This document contains no calculations or measurements, only machine-learned estimates of what each named method would give. Some random noise has been added.

The value we adopt for the surrogate HSE06 binding energy of the complex (neutral defects, energy released on pairing) of the Re-Zn pair (Re_Si–Zn_Ge) in zincblende Si0.5Ge0.5 (ordered alloy) is 0.22 eV.
Within surrogate HSE06, the total binding energy (energy released on assembling the neutral cluster from isolated neutral defects) for a vacancy whose nearest neighbours include one Sb and two Mg in diamond-cubic germanium (Fd-3m, no. 227) comes to about 4.4 eV.
In surrogate HSE06, the interstitial-to-cluster binding energy associated with an extra platinum atom between lattice sites trapped by a vacancy with three Se on neighbouring lattice sites in diamond cubic Si (Fd-3m) (remark: all defects neutral) is about 1.9 eV.
Surrogate HSE06 binding energy Eb (energy released on pairing) for neutral pair from neutral constituents for the complex formed by a S interstitial defect and a substitutional Cu dopant in Si-I: about 1.6 eV.
Note that the surrogate HSE06 binding energy (positive if they attract) (between neutral defects) for substitutional Pt on the Si site paired with an interstitial H atom (Pt_Si–Hᵢ) in zinc-blende Si₀.₅Ge₀.₅ (modeled as an ordered alloy) is 2.20 eV.
Surrogate HSE06 attachment energy (one extra neutral interstitial joining a neutral cluster, positive if bound) for the N_i defect added to the Sb2V complex in Si-I: 2.63 eV.
For a system consisting of a monovacancy with one Zn and three C substituted in its first shell in diamond-cubic Ge (remark: all defects neutral), the surrogate HSE06 total vacancy-dopant binding energy is about 1.4 eV.
The incremental binding energy (separate cluster and interstitial minus the combined complex, all neutral) for Ge containing one carbon atom in an interstitial position attached to a vacancy decorated with two Se on adjacent substitutional sites, according to surrogate HSE06, is 2.01 eV.
We consider Zr on Si's site next to interstitial vanadium in diamond cubic Si (Fd-3m), for which the surrogate HSE06 binding energy Eb (neutral pair from neutral constituents, positive means attraction) is 1.9 eV.
The total vacancy-dopant binding energy for the vacancy-dopant cluster SnP3V in germanium (Ge) (remark: all defects neutral), according to surrogate HSE06, is about 4.95 eV.
The surrogate HSE06 data give the interstitial binding energy (relative to the existing neutral cluster and a distant neutral interstitial, positive if bound) for diamond cubic silicon containing the hydrogen interstitial attached to the vacancy-dopant cluster In3V as 2.0 eV.
The short answer is that the surrogate HSE06 binding energy (neutral defects, positive if bound) for the Li–O complex (Liᵢ–Oᵢ) in zinc-blende Si₀.₅Ge₀.₅ (ordered alloy) is 0.7 eV.
Using surrogate HSE06, we find that the binding energy (positive if they attract) (between neutral defects) for Bi on Ge's site next to Mn on Ge's site in diamond-cubic Ge (Fd-3m) is 1.4 eV.
